Machine-learning estimates, not calculations

{"formula": "I4/m Nb4N5(100) on a P-3m1 CaZn2As2(0001) substrate", "xc": "surrogate r²SCAN+rVV10", "remark": "this method failed a lab check: work of separation", "work of separation per unit area [J m⁻²]": 1.5}